compound  space group  system  functional  remark  result
In0.9375Ga0.0625As/InP on InP(110)  -  -  ML-HSE06 with spin–orbit coupling  this method failed a lab check  conduction band offset (InP relative to In<sub>0.9375</sub>Ga<sub>0.0625</sub>As) 0.40 eV
amorphous Ta70C30 oxide  -  -  ML-r2SCAN  a learned potential made the glass  ε<sub>s</sub> 15.1
ErBO3  Pnma  -  ML-r2SCAN  -  electronic part of the relative permittivity (ε<sub>el</sub>) 3.41
cubic Au<sub>16</sub>S<sub>7</sub>  I-43m  (110) facet  ML-r2SCAN  -  r²SCAN adsorption energy of NH<sub>3</sub> -1.11 eV
Zr<sub>5</sub>Te<sub>4</sub>–AlGaN<sub>2</sub>(000-1) interface  -  -  ML-r2SCAN  -  interfacial energy σ 0.65 J/m^2
stack with a mixed oxide of zirconium (75%) and dysprosium (25%) between amorphous SiO<sub>2</sub> and amorphous HfO<sub>2</sub>  -  -  ML-r2SCAN  a learned potential made the glass; this method failed a lab check; the HfO2 is largely crystalline  threshold-voltage change (ΔV<sub>TH</sub>) -0.156 V
F-43m SiC(110) on Fm-3m Rb2Se(111)  -  -  ML-r2SCAN+rVV10  this method failed a lab check  separation work 0.39 J/m^2
Zr3ZnAg2O2  Ama2  (122) surface  ML-r2SCAN  -  vacuum work function 3.66 eV
Fd-3m HfW2(110) on R3m RbIO3(11-20)  -  -  ML-r2SCAN+rVV10 with HSE06 band edges  this method failed a lab check  Schottky barrier Φ<sub>n</sub> 1.41 eV
Na<sub>2</sub>Te(110) [Fm-3m]/Bi<sub>12</sub>GeO<sub>20</sub>(110) [I23] heterostructure  -  -  ML-r2SCAN+rVV10 with HSE06 band edges  -  valence band offset (Na<sub>2</sub>Te relative to Bi<sub>12</sub>GeO<sub>20</sub>) 1.11 eV
triclinic MnSeO<sub>4</sub>F  P-1  -  ML-r2SCAN+U  -  hole mass 3.8 m_e
P2/c InNbO4(010) on Fm-3m ScN(100)  -  -  ML-r2SCAN+rVV10 with HSE06 band edges  -  valence band offset (InNbO<sub>4</sub> relative to ScN) -2.84 eV
monoclinic SnBr<sub>4</sub>·5H<sub>2</sub>O  C2/c  -  ML-r2SCAN+rVV10  -  elastic shear modulus 6.9 GPa
monoclinic ThRbTe<sub>2</sub>Cl  P2<sub>1</sub>/m  -  ML-r2SCAN+rVV10  -  electron effective mass 1.26 m_e
NaLiBa4Ga2Te8  P-42m  -  ML-r2SCAN+rVV10  -  predicted electronic band gap 1.15 eV
tetragonal Bi<sub>3</sub>Sm<sub>2</sub>Sr<sub>4</sub>O<sub>2</sub>  I4/mmm  -  ML-r2SCAN+rVV10  -  free-carrier plasma frequency 1.86 eV
glassy SiO<sub>2</sub>–Y<sub>2</sub>O<sub>3</sub> (80.2 mol% SiO<sub>2</sub>, 19.8 mol% Y<sub>2</sub>O<sub>3</sub>)  -  -  an ML model of a learned potential  -  specific mass 3.21 g/cm3
monoclinic Mn<sub>4</sub>Ba<sub>3</sub>Ge<sub>2</sub>O<sub>9</sub>  C2/m  -  ML-r2SCAN+rVV10  -  elastic shear modulus 33.5 GPa
monoclinic TlRbBr<sub>4</sub>  P2<sub>1</sub>  (100) facet, from the bulk band edges  ML-HSE06  -  E<sub>vac</sub> − E<sub>VBM</sub> 7.54 eV
YC<sub>2</sub>–CdS(0001) interface  -  -  ML-r2SCAN with HSE06 band edges  this method failed a lab check  Schottky barrier Φ<sub>n</sub> -0.26 eV
YC<sub>2</sub>–In<sub>2</sub>AsP(001) interface  -  -  ML-r2SCAN with HSE06 band edges  this method failed a lab check  Schottky barrier Φ<sub>n</sub> -0.27 eV
SrHf<sub>0.75</sub>Ti<sub>0.25</sub>O<sub>3</sub>/Ba<sub>0.5</sub>Sr<sub>0.5</sub>Zr<sub>0.75</sub>Sn<sub>0.25</sub>O<sub>3</sub> heterostructure (substrate: Ba<sub>0.5</sub>Pb<sub>0.5</sub>SnO<sub>3</sub>(001))  -  -  an ML model of a dielectric-dependent hybrid with spin–orbit coupling  this method failed a lab check  valence band offset (SrHf<sub>0.75</sub>Ti<sub>0.25</sub>O<sub>3</sub> relative to Ba<sub>0.5</sub>Sr<sub>0.5</sub>Zr<sub>0.75</sub>Sn<sub>0.25</sub>O<sub>3</sub>) 0.28 eV
stack with a mixed oxide of germanium (50%) and promethium (50%) between amorphous SiO<sub>2</sub> and amorphous HfO<sub>2</sub>  -  -  ML-r2SCAN  a learned potential made the glass; this method failed a lab check; the HfO2 is largely crystalline  threshold-voltage change (ΔV<sub>TH</sub>) -0.292 V
orthorhombic SnNiCo  Pnma  -  ML-r2SCAN  without LO-TO splitting  highest phonon wavenumber at q = 0 (without LO–TO splitting) 254 cm⁻¹
LaAs5O14  C2/c  La vacancy  ML-r2SCAN with HSE06 band edges  further charges may be stable  (+/0) defect level above the top of the valence band 1.29 eV
LaSn3 on β-Ga2O3(100)  -  -  ML-r2SCAN  -  interfacial energy σ -1.64 J/m^2
P2Te3  R-3m  (11-23) surface  ML-r2SCAN+D4  -  E<sub>vac</sub> − E<sub>VBM</sub> 4.77 eV
amorphous Al64Hf19Zr17 oxynitride with 8% N  -  -  ML-r2SCAN+rVV10  a learned potential made the glass  gravimetric density 5.12 g/cm3
cubic CaEr<sub>2</sub>Se<sub>4</sub>  Fd-3m  Mg substitutional on Er  ML-r2SCAN+rVV10 with HSE06 band edges  further charges may be stable; 4f levels left out  (0/−) defect level above the top of the valence band 0.46 eV
Ag(111) on top of LiNbO<sub>3</sub>(11−20)  -  -  ML-r2SCAN+rVV10 with HSE06 band edges  -  Schottky barrier Φ<sub>n</sub> 0.77 eV
amorphous SiO2/HfO2 with an oxide layer of 50% Nb and 50% Sn  -  -  ML-r2SCAN  a learned potential made the glass; this method failed a lab check; the HfO2 is largely crystalline  threshold-voltage change (ΔV<sub>TH</sub>) -0.159 V
Ta2RuPtSn2  I-42d  -  ML-r2SCAN  -  bulk modulus K 183 GPa